Within ML-r2SCAN meta-GGA, Ac2BaO6Sn in No. 14 is found to have a predicted energy band gap of 4.15 eV.
Hf3InS6 in No. 162 was studied in ML-r2SCAN+rVV10, where its predicted energy band gap equals 0.00 eV.
Within ML-r2SCAN meta-GGA, MgN18Nb36Si17 in No. 187 is found to have a predicted energy band gap of 0.00 eV.
CoLaS5 in No. 123 was studied in ML-r2SCAN meta-GGA, where its predicted energy band gap equals 0.00 eV.
Ag9Ge3La5PdSi6 in No. 160 was studied in ML-r2SCAN meta-GGA, where its predicted energy band gap equals 0.00 eV.
Mo6NbTi in No. 159 was studied in ML-r2SCAN meta-GGA, where its predicted energy band gap equals 0.00 eV.
FrSe3SnY in No. 156 was studied in ML-r2SCAN+rVV10, where its predicted energy band gap equals 1.42 eV.
Within ML-r2SCAN meta-GGA, NbTeAs2P2S12 in P-42c is found to have a predicted energy band gap of 0.59 eV.
BrGdMoO7PrTa in No. 12 was studied in ML-r2SCAN meta-GGA (remark: 4f levels left out), where its predicted energy band gap equals 0.54 eV.
Within ML-r2SCAN meta-GGA, Ba4Ti3Cu in Pmm2 is found to have a predicted energy band gap of 0.00 eV.
AgS8Y6 in No. 10 was studied in ML-r2SCAN meta-GGA, where its predicted energy band gap equals 0.00 eV.
V4SiS9 in P3m1 was studied in ML-r2SCAN meta-GGA, where its predicted energy band gap equals 0.07 eV.
AuRh4Zn in No. 97 was studied in ML-r2SCAN meta-GGA, where its predicted energy band gap equals 0.00 eV.
Ag2Cu6Pd3Pt in No. 65 was studied in ML-r2SCAN+rVV10, where its predicted energy band gap equals 0.00 eV.
Within ML-r2SCAN meta-GGA, Co4CuHf2Mg in No. 12 is found to have a predicted energy band gap of 0.00 eV.
Within ML-r2SCAN meta-GGA, AuGaS in P21/c is found to have a predicted energy band gap of 1.01 eV.
Within ML-r2SCAN meta-GGA, BePt15 in No. 229 is found to have a predicted energy band gap of 0.00 eV.
Within ML-r2SCAN meta-GGA, Sc5Tl6 in No. 139 is found to have a predicted energy band gap of 0.00 eV.
Ca3CuNi3 in No. 63 was studied in ML-r2SCAN meta-GGA, where its predicted energy band gap equals 0.00 eV.
Mn2O12PtTi3 in No. 12 was studied in ML-r2SCAN+U, where its predicted energy band gap equals 0.95 eV.
Fe13Pd3 in No. 123 was studied in ML-r2SCAN meta-GGA, where its predicted energy band gap equals 0.00 eV.
Sr3Fe2NiP4RuO20 in P-1 was studied in ML-r2SCAN+U, where its predicted energy band gap equals 0.48 eV.
Al23GdGe6O48 in No. 6 was studied in ML-r2SCAN meta-GGA, where its predicted energy band gap equals 4.23 eV.
Within ML-r2SCAN meta-GGA, Ga2O3Ta in No. 1 is found to have a predicted energy band gap of 0.00 eV.